Estimated by a model fitted to DFT

Within estimated HSE06, Na on Si's site next to interstitial O in beta-Si3N4 (space group P63/m) (remark: shallow levels aren't counted) is found to have a transition level below conduction band (+1/0) of 5.25 eV.
Al substituting for Zr directly beside an extra K atom between lattice sites in monoclinic ZrO2 (space group P21/c) was studied in surrogate HSE06 (remark: shallow levels aren't counted), where its transition level below conduction band (+1/0) equals 4.53 eV.
Ga occupying one Si site in the first coordination shell of the Ag-on-Si substitution in diamond cubic Si (space group Fd-3m) was studied in surrogate HSE06 (remark: shallow levels aren't counted), where its transition level below conduction band (0/-1) equals 0.48 eV.
Within surrogate HSE06, Sr on Ga's site next to Zn on In's site in In0.5Ga0.5As, with In and Ga in alternate (001) planes (the real alloy is mostly random) (remark: shallow levels aren't counted) is found to have a ε(0/-1) measured down from the conduction band edge of 0.49 eV.